Output of a DFT surrogate for materials that may not exist (not first-principles results).

SiGe (71.875% Ge)/GaAsP (75% P) interface grown on Si0.25Ge0.75(001) by ML-HSE06 with spin–orbit coupling (remark: this method failed a lab check) -> valence band discontinuity ΔEv (positive if higher in Si0.28125Ge0.71875) 0.5 eV
InGaAs (75% In)/GaAs interface grown on GaAs(001) by ML-HSE06 with spin–orbit coupling (remark: this method failed a lab check) -> valence band discontinuity ΔEv (positive if higher in In0.75Ga0.25As) 0.3 eV
InAs/InAsSb (18.75% Sb) interface grown on InP(110) by ML-HSE06 with spin–orbit coupling (remark: this method failed a lab check) -> valence band discontinuity ΔEv (positive if higher in InAs) -0.3 eV
InAs0.5P0.3125Sb0.1875/GaAsSb (37.5% Sb) interface grown on GaSb(001) by ML-HSE06 with spin–orbit coupling (remark: this method failed a lab check) -> valence band discontinuity ΔEv (positive if higher in InAs0.5P0.3125Sb0.1875) -0.4 eV
GaPSb (62.5% Sb)/In0.875Ga0.125As0.8125Sb0.1875 interface grown on In0.5625Ga0.4375As(001) by ML-HSE06 with spin–orbit coupling (remark: this method failed a lab check) -> valence band discontinuity ΔEv (positive if higher in GaP0.375Sb0.625) 0.0 eV
In0.3125Al0.6875As0.0625P0.9375/Cd0.9375Mg0.0625S0.0625Se0.9375 on GaSb(110) by ML-HSE06 with spin–orbit coupling (remark: this method failed a lab check) -> valence band discontinuity ΔEv (positive if higher in In0.3125Al0.6875As0.0625P0.9375) 0.6 eV
In0.1875Al0.125Ga0.6875As/Al0.375Ga0.625As0.8125P0.125Sb0.0625 interface grown on GaAs(001) by ML-HSE06 with spin–orbit coupling (remark: this method failed a lab check) -> valence band discontinuity ΔEv (positive if higher in In0.1875Al0.125Ga0.6875As) 0.1 eV
ZnS/ZnMgS (56.25% Zn) interface grown on ZnS0.75Se0.25(110) by ML-HSE06 with spin–orbit coupling (remark: this method failed a lab check) -> valence band discontinuity ΔEv (positive if higher in ZnS) 0.4 eV
AlGaP (12.5% Al)/GaAsP (62.5% P) interface grown on GaP(001) by ML-HSE06 with spin–orbit coupling (remark: this method failed a lab check) -> valence band discontinuity ΔEv (positive if higher in Al0.125Ga0.875P) -0.4 eV
GaSb/In0.75Ga0.25As on Hg0.3125Mg0.6875Se(110) by ML-HSE06 with spin–orbit coupling (remark: this method failed a lab check) -> valence band discontinuity ΔEv (positive if higher in GaSb) 0.7 eV
Al0.1875Ga0.8125As0.1875P0.8125/Ge interface grown on GaAs(001) by ML-HSE06 with spin–orbit coupling (remark: this method failed a lab check) -> valence band discontinuity ΔEv (positive if higher in Al0.1875Ga0.8125As0.1875P0.8125) -0.9 eV
GaAs/Zn0.75Mg0.25S0.375Se0.625 on Zn0.875Cd0.125Se(001) by ML-HSE06 with spin–orbit coupling (remark: this method failed a lab check) -> valence band discontinuity ΔEv (positive if higher in GaAs) 1.3 eV